BaCs2Si2Te2O12 (space group R-3) by ML-r2SCAN+rVV10 -> shear modulus G 39.1 GPa
GaAuSiO5 (space group P2_1/c) by ML-r2SCAN meta-GGA -> shear modulus G 45.9 GPa
Pt2MnMo (space group P4/mmm) by ML-r2SCAN meta-GGA -> shear modulus G 122 GPa
In2Au3Sm (space group P-3m1) by ML-r2SCAN meta-GGA -> shear modulus G 19.5 GPa
K12Mn4Fe3Co3O26 (space group P1) by ML-r2SCAN+U -> shear modulus G 24.5 GPa
ZnCu4Hf (space group F-43m) by ML-r2SCAN meta-GGA -> shear modulus G 71 GPa
In32CP31 (space group P-43m) by ML-r2SCAN+rVV10 -> shear modulus G 32.0 GPa
CdBiSe2Cl (space group C2/m) by ML-r2SCAN+rVV10 -> shear modulus G 18.1 GPa
Na2BaSi2O6 (space group C2/c) by ML-r2SCAN meta-GGA -> shear modulus G 30.3 GPa
Zn2Sr3Ge2 (space group C2/m) by ML-r2SCAN meta-GGA -> shear modulus G 23.2 GPa
Al2Ir4Y3 (space group P-4m2) by ML-r2SCAN meta-GGA -> shear modulus G 51 GPa
CaSr2S3 (space group P31m) by ML-r2SCAN+rVV10 -> shear modulus G 35.2 GPa
Al3AsSe3 (space group R3m) by ML-r2SCAN meta-GGA -> shear modulus G 31.4 GPa
HfTaVN (space group Pm) by ML-DFT (PBEsol) -> shear modulus G 106 GPa
MgInAlF6 (space group P312) by ML-r2SCAN meta-GGA -> shear modulus G 15.3 GPa
Li2Ti8Ge2O21 (space group P3c1) by ML-r2SCAN meta-GGA -> shear modulus G 62 GPa
Al3PtMg3Ge2 (space group P2_1/c) by ML-r2SCAN meta-GGA -> shear modulus G 44.5 GPa
SnCaTe2 (space group P4/mmm) by ML-r2SCAN+rVV10 -> shear modulus G 27.4 GPa
TiYSi2 (space group Amm2) by ML-r2SCAN meta-GGA -> shear modulus G 77 GPa
PdInLa (space group P-62m) by ML-DFT (PBEsol) -> shear modulus G 27.0 GPa
BaCa2Mg (space group I4/mmm) by ML-r2SCAN meta-GGA -> shear modulus G 9.4 GPa
WNbZrTi2C5 (space group P4/mmm) by ML-r2SCAN meta-GGA -> shear modulus G 210 GPa
Pt3WSi2 (space group C2/m) by ML-r2SCAN meta-GGA -> shear modulus G 85 GPa
MgRb3I5 (space group I4/mcm) by ML-r2SCAN meta-GGA -> shear modulus G 5.9 GPa
NdCsTeSe (space group R3m) by ML-r2SCAN meta-GGA -> shear modulus G 18.3 GPa
Mo3Te2Ir4 (space group C2/c) by ML-r2SCAN+rVV10 -> shear modulus G 64 GPa
InScY2 (space group P2_1/m) by ML-r2SCAN meta-GGA -> shear modulus G 31.6 GPa
Tm3Cr3Sc8 (space group Immm) by ML-r2SCAN meta-GGA -> shear modulus G 32.9 GPa
OsSmGe (space group I4/mmm) by ML-r2SCAN meta-GGA -> shear modulus G 58 GPa
TlTe4 (space group Pbcm) by ML-r2SCAN+rVV10 -> shear modulus G 9.8 GPa
Zn3Ag4TiLa2 (space group P-4m2) by ML-r2SCAN meta-GGA -> shear modulus G 15.4 GPa
Ga2Cd3O6 (space group I4/mmm) by ML-r2SCAN+U -> shear modulus G 43.4 GPa